Compound; Space group; Case; Theory; Remark; Result
hexagonal Ti; P6_3/mmc, hexagonal; dilute limit of Ca doping; ML-r2SCAN; -; heat of solution from its element 2.2 eV
a-SiO2/(Be,V)Ox/a-HfO2 (Be:V = 50:50 in the interlayer); -; -; ML-r2SCAN; "a learned potential made the glass; this method failed a lab check; the HfO2 is largely crystalline"; threshold shift -0.01 V
orthorhombic Zr6Ta6Sn2BiSb; Immm, orthorhombic; -; ML-r2SCAN; -; formation energy -0.3 eV/atom
tetragonal BaTiAlO; P4/nmm, tetragonal; (001)-oriented surface; ML-r2SCAN; -; work function 1.6 eV
Y8P3Se3O4; Pmmm; -; ML-r2SCAN; -; formation energy -2.7 eV/atom
alpha-CoSO4; -; -; ML-r2SCAN+U and HSE06; -; static dielectric constant 7
monoclinic NaTiVS4; Cm, monoclinic; (001)-oriented surface; ML-r2SCAN; -; ionization potential 3.1 eV
glassy GeAsSbP (atomic ratio Ge:As:Sb:P = 12:9:13:66); -; -; ML-r2SCAN; a learned potential made the glass; static dielectric constant 16
AsOF; Pna21; -; ML-r2SCAN+rVV10; -; electron effective mass 1.3 m_e
zinc selenide (001)–Er5Ga3 interface; -; -; ML-r2SCAN; -; interface energy -1.8 J/m²
glassy GeSiSbSe (atomic ratio Ge:Si:Sb:Se = 5:37:5:53); -; -; ML-r2SCAN+D3; a learned potential made the glass; formation energy -0.2 eV/atom
tetragonal K2SrBiH; P4/mmm, tetragonal; -; ML-r2SCAN+rVV10; -; formation energy -0.6 eV/atom
β-Ga2O3 (100)–niobium carbide interface; -; -; ML-r2SCAN; -; interface energy 0.6 J/m²
Rh3PtH; Pm-3m; -; ML-r2SCAN; -; plasma frequency 7.1 eV
rhombohedral CsIClF; R3m, rhombohedral; -; ML-r2SCAN; -; bulk modulus 13 GPa
orthorhombic RbSH·H2O; Cmc2_1, orthorhombic; -; ML-r2SCAN+rVV10; -; hole mass 4 m_e